At the ML-DFT-HSE06 level, C₁₈H₈B₂N₄F₄ [P-1] shows a predicted band-gap energy of 1.35 eV. According to ML-DFT-r2SCAN, Li₅AlCl₈ [Cmmm] has an ε_inf of 2.79. According to ML-r2SCAN+rVV10, amorphous tin aluminum indium oxide (Sn₀.₅₂Al₀.₃₂In₀.₁₆O₁.₇₆) (remark: a learned potential made the glass) has an energy of formation of -2.17 eV per atom. According to ML-r2SCANh, Mg₂Zr₃O₈ [P6₃mc] (remark: without LO-TO splitting) has a highest phonon wavenumber at q = 0 (without LO–TO splitting) of 712 cm-1. At the ML-r2SCAN+U level, Na₄CrO₅ [I4] shows a formation energy of -1.82 eV per atom. At the ML-DFT-HSE06 level, amorphous aluminum yttrium tantalum oxide (Al₀.₄₆Y₀.₄₃Ta₀.₁₁O₁.₆₁) (remark: a learned potential made the glass) shows a predicted band gap including tail states of 5.20 eV. According to ML-HSE06+SOC, the InP₀.₃₁₂₅As₀.₆₈₇₅/In₀.₂₅Al₀.₅₆₂₅Ga₀.₁₈₇₅As₀.₄₃₇₅Sb₀.₅₆₂₅ heterojunction, coherently strained to (001)-oriented InP (remark: this method failed a lab check) has a VBO (InAs₀.₆₈₇₅P₀.₃₁₂₅ relative to In₀.₂₅Al₀.₅₆₂₅Ga₀.₁₈₇₅As₀.₄₃₇₅Sb₀.₅₆₂₅) of -0.34 eV. At the ML-r2SCAN+rVV10 level, the TiN(001)/Pd(111) interface (remark: this method failed a lab check) shows a work of separation (WoS) of 2.79 J m-2. According to ML-r2SCAN+D4, Pt₂Cu [P-3m1] has a G-modulus of 84 GPa. According to an ML model of the study of a defect (r2SCAN+rVV10, against HSE06's band edges), Mn on Cd's site in Cd2ZnTe3 [Cc] (remark: further charges may be stable) has an E_form (mid-gap Fermi level, growth conditions favoring the defect) of -0.02 eV. At the ML-r2SCAN+rVV10 with HSE06 band edges level, a N_As center in arsenic telluride (As₂Te₃) [P-1] (remark: further charges may be stable) shows a (-/0) thermodynamic transition level above the valence band edge of 0.77 eV. According to ML-r2SCAN+rVV10 with HSE06 band edges, KN₃(100) deposited on MgO(100) has a VBO (KN₃ relative to MgO) of -0.19 eV. At the ML-r2SCAN and HSE06 level, LiFeGeO₄ [Pc] shows a total (electronic + ionic) dielectric constant of 6.9. At the ML-r2SCAN, quasi-harmonic to first order level, Ca₃P₂Pb₃O₁₂ [C2/c] shows a direction-averaged linear expansion coefficient α_L(300 K) computed with the r2SCAN functional of 10.9 ×10⁻⁶ K⁻¹. According to ML-r2SCAN+rVV10 with HSE06 band edges, TiS₂(0001) deposited on Ba₃V₂O₈(0001) has a VBO (TiS₂ relative to Ba₃V₂O₈) of 0.32 eV. At the ML model of the study of a defect (r2SCAN+rVV10, against HSE06's band edges) level, a S_Cl center in Sc₃TeCl₇ [P3m1] (remark: further charges may be stable) shows an E_form (mid-gap Fermi level, growth conditions favoring the defect) of 0.84 eV. At the ML-r2SCANh level, ZnTiTe3 [P21/c] shows an ε_inf of 14.6. According to ML-r2SCAN+rVV10, Tl₆C₇SeSO₄ [P1] has an average electron effective mass of 0.66 m₀. At the ML-DFT-HSE06 level, Y₂Pb₂O₇ [P2/c] shows an ε_inf of 4.66. At the ML-DFT-HSE06 level, a neutral V_O center in Sr₃La₄O₉ [P-1] (μ_O at the O-rich limit) shows a formation enthalpy of 6.35 eV. At the ML-r2SCAN+rVV10 with HSE06 band edges level, a ZrTe(10-11) contact on cubic CuI(110) (remark: this method failed a lab check) shows an E_c − E_F at the interface of 1.22 eV. According to an ML model of the study of a defect (r2SCAN+rVV10, against HSE06's band edges, with one trapped carrier's self-interaction removed), a N_Se center in Cd₃BeSe₄ [P-43m] (remark: further charges may be stable) has an E_form (mid-gap Fermi level, growth conditions favoring the defect) of 3.02 eV. At the ML-r2SCAN+rVV10 level, C₁₂H₁₄N₂O₈S₂ [P2₁/c] shows an average electron effective mass of 5.6 m₀. According to ML-r2SCAN+rVV10, the SnO(001)/CoAl(110) interface (remark: this method failed a lab check) has a work of separation (WoS) of 1.38 J m-2. According to ML-DFT-r2SCAN, a (001)-oriented surface of LiSrAs [P4/nmm] has an ionisation energy of 2.37 eV. At the ML-DFT-r2SCAN level, Rb₂ZrSe₃ [Cmcm] shows a G-modulus of 9.8 GPa. According to ML-DFT-r2SCAN, a (11-1)-oriented surface of Tl₂V₃NbO₁₁ [C2/c] has a surface energy per unit area of 0.38 J m-2. At the ML-r2SCAN+rVV10 with HSE06 band edges level, AlGa₃N₄(010) [wurtzite (11-20)] deposited on Ga₂Te₅(100) shows a VBO (AlGa₃N₄ relative to Ga₂Te₅) of -0.54 eV. At the ML-DFT-r2SCAN level, ThNb [Fm-3m] shows a formation energy of 0.18 eV per atom. According to ML-r2SCAN+rVV10 with HSE06 band edges, SrSnO₃(001) deposited on Ag₃PO₄(100) has a VBO (SrSnO₃ relative to Ag₃PO₄) of -0.62 eV. At the ML-DFT-r2SCAN level, an isolated V impurity in fcc indium shows an enthalpy of solution from the pure element of 0.74 eV. According to ML-DFT-r2SCAN, Ca2N on InAlP2(110) has a γ_int of -0.54 J m-2.